BaFe2CoSn6Sb6 (Cm, monoclinic); ML-r2SCAN; Re ε_r at 633 nm wavelength: 9.1
Y2Os4InGa3 (P-4m2, tetragonal); ML-r2SCAN (remark: probably metallic, and in good metals electrons carry most of the heat); κ_ph,min: 0.592 W m-1 K-1